| compound | space group | case | functional | remark | result |
|---|---|---|---|---|---|
| AlSnTaO6 | Pnc2 | - | ML-r2SCAN meta-GGA | - | electronic permittivity 4.22 |
| tetragonal YSi<sub>2</sub>(001) on a GaSb(111)A substrate | - | - | ML-r²SCAN+rVV10 | this method failed a lab check | work of separation 1.31 J/m² |
| Sr<sub>2</sub>ScAlCdSe<sub>6</sub> | P1, no. 1 | - | ML-G0W0 with spin-orbit coupling | - | predicted band gap 3.08 eV |
| BaSrZn<sub>2</sub>O<sub>2</sub>Te<sub>2</sub> | P3m1, no. 156 | Te monovacancy | ML-DD-RSH-CAM | further charges may be stable | transition level above valence band (0/-1) 2.94 eV |
| film of CaF<sub>2</sub>(111) on CuInSe<sub>2</sub>(110), lattice match 2 | - | - | ML-r²SCAN+rVV10 with HSE06 band edges | - | valence offset (film less substrate) -5.02 eV |
| Sb(01-12)/monolayer Bi<sub>2</sub>Se<sub>3</sub> contact | - | - | ML-r²SCAN+rVV10 with HSE06 band edges | this method failed a lab check | electron barrier -0.73 eV |
| cubic antiperovskite Ca<sub>3</sub>SbN | - | neutral N monovacancy, N-rich | ML-r²SCAN+rVV10 | - | formation energy 3.47 eV |
| C<sub>12</sub>H<sub>9</sub>NO<sub>3</sub> (001) | P-1, no. 2 | from the bulk band edges | ML-HSE06 hybrid DFT | - | ionization potential 5.87 eV |
| H in the Al matrix (T = 850 K) | - | - | ML-r2SCAN meta-GGA | - | free energy of segregation to grain boundaries -0.18 eV |
| InGa<sub>2</sub>P<sub>3</sub> (010) | Cc, no. 9 | - | ML-r2SCAN meta-GGA | - | surface energy 0.80 J/m² |
| BaRaTa2Nb2O12 | P-1 | (10-1) surface, from the bulk band edges | ML-HSE06 hybrid DFT | - | ionization potential 7.54 eV |
| Al0.125Ga0.875N/In0.0625Al0.9375N on Al0.8125Ga0.1875N(0001) | - | - | ML-HSE06 + spin-orbit coupling | this method failed a lab check | electron barrier from the first layer into the second 0.83 eV |
| RbBr(100) on a tetragonal BaTiO<sub>3</sub>(110) substrate, lattice match 3 | - | - | ML-r²SCAN+rVV10 | this method failed a lab check | work of separation 0.43 J/m² |
| Hg<sub>0.3125</sub>Mg<sub>0.6875</sub>Se<sub>0.8125</sub>Te<sub>0.1875</sub>/InSb<sub>0.5</sub>P<sub>0.5</sub> interface, pseudomorphic on GaSb(001) | - | - | ML-HSE06 + spin-orbit coupling | this method failed a lab check | electron barrier from the first layer into the second -0.10 eV |
| NaCuSi6As6 | P2/m | - | ML-r2SCAN meta-GGA | - | shear modulus 18.5 GPa |
| Tb<sub>4</sub>Ga<sub>24</sub>Fe<sub>3</sub>Ru<sub>10</sub> | Pmmm, no. 47 | - | ML-r2SCAN meta-GGA | - | plasma frequency 1.75 eV |